Surrogate-model predictions

Mg(0001) on TiAl-ended Ti3AlC(111) (antiperovskite structure) by ML-r2SCAN+rVV10 (remark: this method has passed no lab check, and failed one on pairs that react) → work of separation W_sep 2.2 J m-2
cubic HfO2 (111)/tetragonal Li2CN2 (101) stack by ML-r2SCAN+rVV10 → work of separation W_sep 0.8 J m-2
P6/mmm YB2(10-10) on P63/mmc BN(0001) by ML-r2SCAN+rVV10 (remark: this method failed a lab check: work of separation) → work of separation W_sep 0.8 J m-2
Sn (100) on a W2C (101) substrate by ML-r2SCAN+rVV10 (remark: this method has passed no lab check, and failed one on pairs that react) → work of separation W_sep 2.5 J m-2
orthorhombic ZrSi (010)/cubic ThN (100) stack by ML-r2SCAN+rVV10 → work of separation W_sep 2.1 J m-2
tetragonal Zr2Si (101)/orthorhombic IrSi (101) stack by ML-r2SCAN+rVV10 → work of separation W_sep 3.7 J m-2
tetragonal MoO2 (100)/tetragonal Ti5Se4 (100) stack by ML-r2SCAN+rVV10 → work of separation W_sep 1.7 J m-2
cubic LaZn (110)/cubic Ir3Ge7 (110) stack by ML-r2SCAN+rVV10 → work of separation W_sep 2.7 J m-2
tetragonal Nb5Ge3 (110)/orthorhombic Cu2SnTe3 (121) stack by ML-r2SCAN+rVV10 → work of separation W_sep 2.7 J m-2
P4/mbm Nb3B2(100) on P63/mmc Nb2AlC(0001) by ML-r2SCAN+rVV10 → work of separation W_sep 5 J m-2
P-6m2 TaN(11-20) on P42/mnm MgF2(100) by ML-r2SCAN+rVV10 (remark: this method failed a lab check: work of separation) → work of separation W_sep 0.7 J m-2
Pmmn TaNi3(001) on Pmmn RuB2(110) by ML-r2SCAN+rVV10 → work of separation W_sep 4.5 J m-2
fcc Rh (110)/CsCl-type TbZn (100) stack by ML-r2SCAN+rVV10 → work of separation W_sep 4.8 J m-2
hexagonal Ti3Se4 (10-10)/cubic DyH2 (111) stack by ML-r2SCAN+rVV10 → work of separation W_sep 1.4 J m-2
trigonal CaI2 (0001)/rhombohedral LaAlO3 (01-12) stack by ML-r2SCAN+rVV10 → work of separation W_sep 0.3 J m-2
Cmcm Nb2B3(010) on F-43m BeS(111)A by ML-r2SCAN+rVV10 (remark: this method failed a lab check: work of separation) → work of separation W_sep 2.4 J m-2
I41/amd Sn(100) on Fd-3m LiGa(100) by ML-r2SCAN+rVV10 → work of separation W_sep 1.1 J m-2
tetragonal CdZnTe2 (100) [zincblende (110)]/cubic LuNiSb (110) stack by ML-r2SCAN+rVV10 → work of separation W_sep 1.7 J m-2
Fm-3m Co2FeSi(111) on Fm-3m Rb2PtCl6(110) by ML-r2SCAN+rVV10 (remark: this method failed a lab check: work of separation) → work of separation W_sep 1.1 J m-2
orthorhombic Sr2Ta2O7 (010)/rhombohedral Ba3As2O8 (01-12) stack by ML-r2SCAN+rVV10 → work of separation W_sep 1.2 J m-2
monoclinic Ni5Ge3 (100)/cubic GaSb (110) stack by ML-r2SCAN+rVV10 (remark: this method failed a lab check: work of separation) → work of separation W_sep 2 J m-2
tetragonal ZrSiS (001)/monoclinic Lu2WO6 (001) stack by ML-r2SCAN+rVV10 (remark: this method failed a lab check: work of separation) → work of separation W_sep 0.8 J m-2
Fm-3m TbTe(100) on F-43m AlSb(100) by ML-r2SCAN+rVV10 (remark: this method failed a lab check: work of separation) → work of separation W_sep 1.1 J m-2
tetragonal NbP (001)/monoclinic TaAs2 (20-1) stack by ML-r2SCAN+rVV10 → work of separation W_sep 3.6 J m-2
scheelite CaWO4 (001)/hexagonal AlN (11-20) stack by ML-r2SCAN+rVV10 → work of separation W_sep 2.3 J m-2
hexagonal Ti2InN (10-10)/rhombohedral CuAlO2 (01-12) stack by ML-r2SCAN+rVV10 (remark: this method failed a lab check: work of separation) → work of separation W_sep 0.8 J m-2
tetragonal CuAl2 (211)/orthorhombic Cu2SnTe3 (010) stack by ML-r2SCAN+rVV10 → work of separation W_sep 1.1 J m-2
CuZn(110) on ZnF2(110) (rutile structure) by ML-r2SCAN+rVV10 (remark: this method failed a lab check: a work of adhesion's change between two substrates) → work of separation W_sep 0.6 J m-2
In (101) on a Mo-terminated Mo3Si (110) substrate by ML-r2SCAN+rVV10 (remark: this method has passed no lab check, and failed one on pairs that react) → work of separation W_sep 3 J m-2
monoclinic CuAl (001)/tetragonal Ba2CaWO6 (110) stack by ML-r2SCAN+rVV10 (remark: this method failed a lab check: work of separation) → work of separation W_sep 1.6 J m-2
hcp Os (0001)/hexagonal ZnO (10-10) stack by ML-r2SCAN+rVV10 (remark: this method failed a lab check: work of separation) → work of separation W_sep 1.9 J m-2
Pnma Sb2Se3(101) on Fm-3m MgO(100) by ML-r2SCAN+rVV10 → work of separation W_sep 0.3 J m-2